Surrogate-model predictions

wurtzite GaN [P63mc], F on N's site next to a vacancy of N; ML-predicted HSE06 hybrid DFT; binding energy (positive if they attract) (F_N(+2) + v_N(+1) → F_N–v_N(+3)): -0.69 eV
tetragonal rutile tin dioxide, defect pair of a silicon-on-tin substitution and a zirconium-on-tin substitution; ML-predicted HSE06 hybrid DFT; binding energy (positive if they attract) (Si_Sn(0) + Zr_Sn(0) → Si_Sn–Zr_Sn(0)): 0.17 eV
4H-silicon carbide, defect pair of a copper interstitial defect and an oxygen interstitial defect; ML-estimated HSE06 hybrid DFT; binding energy (positive if they attract) (Cu_i(+1) + O_i(0) → Cu_i–O_i(+1)): 0.85 eV
ordered Hf0.5Zr0.5O2 [Pc], defect pair of an iron-on-hafnium substitution and a tantalum-on-hafnium substitution, alloy with ordered site occupancy; estimated HSE06 hybrid DFT; binding energy (positive if they attract) (Fe_Hf(-2) + Ta_Hf(+1) → Fe_Hf–Ta_Hf(-1)): 0.47 eV
2H-aluminum nitride, defect pair of an iron-on-aluminum substitution and a phosphorus-on-aluminum substitution; surrogate HSE06 hybrid DFT; binding energy (positive if they attract) (Fe_Al(-1) + P_Al(+2) → Fe_Al–P_Al(+1)): 1.35 eV
monoclinic hafnium oxide, defect pair of a magnesium-on-hafnium substitution and an oxygen self-interstitial; surrogate HSE06 hybrid DFT; binding energy (positive if they attract) (Mg_Hf(0) + O_i(0) → Mg_Hf–O_i(0)): 1.41 eV
zinc-blende InP [F-43m], Ti on In's site next to W on In's site; ML-estimated HSE06 hybrid DFT; binding energy (positive if they attract) (Ti_In(+1) + W_In(+2) → Ti_In–W_In(+3)): -0.46 eV
IGZO [P2/m], defect pair of an aluminum-on-gallium substitution and a sodium-on-indium substitution, alloy with ordered site occupancy; ML-predicted HSE06 hybrid DFT; binding energy (positive if they attract) (between neutral defects): 0.05 eV
alpha-quartz silica [P3221], defect pair of a carbon-on-oxygen substitution and a chromium interstitial defect; ML-predicted HSE06 hybrid DFT; binding energy (positive if they attract) (C_O(0) + Cr_i(0) → C_O–Cr_i(0)): 3.69 eV
rutile germanium dioxide, defect pair of a nitrogen-on-oxygen substitution and a phosphorus-on-germanium substitution; ML-predicted HSE06 hybrid DFT; binding energy (positive if they attract) (between neutral defects): 2.41 eV
bixbyite scandium oxide, defect pair of a carbon-on-oxygen substitution and a sodium interstitial defect; ML-estimated HSE06 hybrid DFT; binding energy (positive if they attract) (C_O(+4) + Na_i(+1) → C_O–Na_i(+5)): -0.64 eV
bixbyite In2O3 [Ia-3], Ta on In's site next to Y on In's site; ML-estimated HSE06 hybrid DFT; binding energy (positive if they attract) (Fermi level at the host's own trapped hole's level): 0.12 eV
cubic ceria, defect pair of a carbon-on-cerium substitution and a germanium-on-cerium substitution; estimated HSE06 hybrid DFT; binding energy (positive if they attract) (between neutral defects): 0.84 eV
anatase (titanium dioxide), defect pair of a carbon-on-oxygen substitution and a scandium-on-titanium substitution; ML-HSE06 hybrid DFT; binding energy (positive if they attract) (between neutral defects): 2.67 eV
α-alumina, defect pair of a cadmium-on-aluminum substitution and a gallium-on-aluminum substitution; ML-HSE06 hybrid DFT; binding energy (positive if they attract) (Cd_Al(-1) + Ga_Al(0) → Cd_Al–Ga_Al(-1)): 0.03 eV
diamond cubic silicon [Fd-3m], defect pair of a lanthanum substitutional and a sulfur substitutional; ML-predicted HSE06 hybrid DFT; binding energy (positive if they attract) (La_Si(0) + S_Si(+2) → La_Si–S_Si(+2)): 1.56 eV
h-BN [P63/mmc], Mn on B's site next to W on B's site; ML-HSE06 hybrid DFT; binding energy (positive if they attract) (between neutral defects): 2.52 eV
wurtzite zinc oxide, defect pair of a hafnium-on-zinc substitution and a chromium interstitial defect; ML-predicted HSE06 hybrid DFT; binding energy (positive if they attract) (Hf_Zn(+2) + Cr_i(0) + e⁻ → Hf_Zn–Cr_i(+1)): 0.33 eV
zinc-blende SiGe [F-43m], Sb on Ge's site next to interstitial N, an ordered alloy; ML-HSE06 hybrid DFT; binding energy (positive if they attract) (between neutral defects): 1.1 eV
zinc-blende gallium arsenide [F-43m], defect pair of a beryllium-on-gallium substitution and a tellurium-on-arsenic substitution; ML-HSE06 hybrid DFT; binding energy (positive if they attract) (Be_Ga(-1) + Te_As(+1) → Be_Ga–Te_As(0)): 0.48 eV
beta-silicon nitride, defect pair of a zirconium-on-silicon substitution and a sodium interstitial defect; surrogate HSE06 hybrid DFT; binding energy (positive if they attract) (between neutral defects): 1.77 eV
monoclinic ZrO2 [P21/c], C on Zr's site next to N on O's site; ML-HSE06 hybrid DFT; binding energy (positive if they attract) (C_Zr(0) + N_O(+4) → C_Zr–N_O(+4)): 3.08 eV
ZnTe [F-43m], C on Te's site next to F on Te's site; ML-predicted HSE06 hybrid DFT; binding energy (positive if they attract) (Fermi level at the conduction band's bottom): -0.13 eV
hexagonal lanthanum oxide, defect pair of a lithium-on-lanthanum substitution and a hydrogen interstitial defect; ML-estimated HSE06 hybrid DFT; binding energy (positive if they attract) (Li_La(-2) + H_i(+1) → Li_La–H_i(-1)): 0.99 eV